Surrogate-model predictions

- HfZrO4 (space group Pc), vacancy of Zr next to interstitial Cu, an ordered alloy: estimated HSE06 complex binding energy (energy released on pairing) for neutral defects 6.89 eV